Rough figures, taken from calculations and perturbed at random

[approximate DFT-HSE06] quartz (silicon dioxide) in P3_221, nitrogen substitutional on oxygen neighboring a hafnium substitutional on silicon (N_O–Hf_Si): (0/-) charge transition level above the VBM = 3.72 eV
[approximate DFT-HSE06] monoclinic hafnium dioxide, titanium substitutional on hafnium neighboring an indium substitutional on hafnium (Ti_Hf–In_Hf): pairing energy for In_Hf (q = 0) + Ti_Hf (q = 0) → (In_Hf-Ti_Hf) (q = 0) (energy cost of separating the pair) = 0.31 eV